These calculated values have been blurred a little, so none is exact.

The short answer is that the approximate r²SCAN transition level above valence band (+4/+3) for the S-vacancy pair (S$_\text{C}$–V$_\text{C}$) in 4H-silicon carbide (P6$_3$mc) (remark: S_C–v_C(+4) may not be converged) is about -0.17 eV.
Estimated transition level above valence band (0/-1) for As on B's site next to As on B's site in cubic BAs (F-43m) (remark: at or just beyond a band edge in HSE06) (approximate r²SCAN): 1.7 eV.
The short answer is that the approximate HSE06 transition level above valence band (0/-1) for Ti on the W site (Ti$_\text{W}$) in 2H-tungsten disulphide (P6$_3$/mmc) is 0.1 eV.
For the S-H pair (S$_\text{C}$–H$_\text{i}$) in 4H-silicon carbide (P6$_3$mc) (remark: S_C–H_i(+3) is lower with its parts further apart), the transition level above valence band (+3/+1) expected from approximate r²SCAN is 0.36 eV.
Within approximate HSE06, the transition level above valence band (-1/-2) for Ge on Zr's site next to Nb on Zr's site in monoclinic ZrO2 (P21/c) comes to about 4.32 eV.
The table lists the approximate PBE0 transition level above valence band (+6/+5) for the Ge-N pair (Ge$_\text{La}$–N$_\text{O}$) in hexagonal lanthana (remark: Ge_La–N_O(+6) may not be converged; Ge_La–N_O(+5) may not be converged) as about 1.69 eV.
Turning to a vacancy of In next to interstitial H in InGaZnO4 (P2/m, an ordered alloy) (remark: v_In–H_i(+2) can rearrange into a lower defect; the host may rearrange around v_In–H_i(+2); the host may rearrange around v_In–H_i(+1)), the approximate HSE06 transition level above valence band (+2/+1) amounts to 0.58 eV.
Approximate r²SCAN transition level above valence band (0/-1) for the Li-vacancy pair (Li$_\text{Zn}$–V$_\text{Ga}$) in InGaZnO$_4$ (IGZO) (P2/m, ordered alloy phase) (remark: Li_Zn–v_Ga(0) can rearrange into a lower defect; the host may rearrange around Li_Zn–v_Ga(-1); Li_Zn–v_Ga can rearrange into a lower defect): about 1.3 eV.
Entry for the La-Si pair (La$_\text{Hf}$–Si$_\text{Hf}$) in HfSiO$_4$ (hafnium orthosilicate) (I4$_1$/amd) (remark: the host may rearrange around La_Hf–Si_Hf(+1)): approximate r²SCAN transition level above valence band (+1/0) = about 0.4 eV.
For Al on the Si site (Al$_\text{Si}$) in zircon-type ZrSiO$_4$, the transition level above valence band (+1/0) at the approximate PBE0 level of theory is 0.5 eV.
At the approximate r²SCAN level, the transition level above valence band (-1/-2) for the N-Ti pair (N$_\text{O}$–Ti$_\text{Zr}$) in baddeleyite (zirconium dioxide) is 3.43 eV.
The predicted transition level above valence band (+1/0) for Ca on Al's site next to Ca on Al's site in wurtzite AlN (P63mc), using approximate r²SCAN, is 0.31 eV.
If you need the transition level above valence band (+1/0) for N on O's site next to N on O's site in alpha-quartz SiO2 (P3221) (remark: the host may rearrange around N_O–N_O(0); N_O–N_O(0) may not be converged), approximate r²SCAN gives 1.9 eV.
With approximate HSE06, the transition level above valence band (-3/-4) for the Ti-N pair (Ti$_\text{Hf}$–N$_\text{i}$) in m-hafnia (remark: Ti_Hf–N_i(-3) can rearrange into a lower defect; a lower state of Ti_Hf–N_i(-4) may be missing; Ti_Hf–N_i can rearrange into a lower defect) is 4.5 eV.
The transition level above valence band (+1/0) that approximate r²SCAN assigns to the Cl-O pair (Cl$_\text{Se}$–O$_\text{Se}$) in 2H-tungsten diselenide is 0.74 eV.
